ML-r2SCAN meta-GGA predicts that NaSbO3 (P21/c) has a distance to the next valence band of 0.001 eV.
ML-r2SCAN meta-GGA predicts that Mg7CuGe4Au10 (No. 119) has a resistivity times mean free path along worst axis of 19.3 ×10⁻¹⁶ Ω m².
ML-r2SCAN meta-GGA predicts that In3YN4 (No. 164) has a volume of 15.5 Å³/atom.
ML-r2SCAN meta-GGA gives Sn7Ni3Co16Nb6Ge6 (No. 47) a size of the spin polarisation at Fermi level of 1.4 %.
ML-r2SCAN meta-GGA predicts that ordered CdAs0.5P0.5(102) surface (No. 19) has a predicted gap at face of 0.41 eV.
ML-r2SCAN meta-GGA gives Ca3Cd3Sb3Rh2Au2 (No. 187) a resistivity times mean free path along best axis of 19.2 ×10⁻¹⁶ Ω m².
ML-r2SCAN meta-GGA gives La5Mg2Ti3B4Mo (Pm) a sunlight absorbed by an opaque piece of 40.5 %.
ML-r2SCAN meta-GGA predicts that NiCaGe3 (No. 47) has a reflectance (450 nm) of 49.9 %.
ML-r2SCAN meta-GGA gives AlInCo (No. 10) a volume of 16.7 Å³/atom.
ML-r2SCAN+U predicts that Co6InCrB6O18 (No. 148) (temp. 300 K) has a median speed (heat carriers) of 3.57 km/s.
ML-r2SCAN meta-GGA gives Sn5Cu7 (No. 25) an interband ε2 (1.5 eV) of 30.6.
ML-r2SCAN+rVV10 predicts that Sc2SbCl (No. 166) has a width of hyperbolic range of 0.032 eV.
ML-r2SCAN meta-GGA gives Zn5LiAl4 (No. 123) a magnetic moment of 0.000 μB/atom.
ML-HSE06 hybrid DFT gives Cr4Si9Mo2P3 (No. 21) a predicted band gap with spin-orbit coupling of 0.25 eV.
ML-r2SCAN meta-GGA predicts that Ta5Gd9O5 (No. 85) has a largest spin moment within a sphere of 7.11 μB.
ML-r2SCAN+rVV10 predicts that CaBi4Se5 (C2/m) has a reflectance (dip in reflectance) of 39.4 %.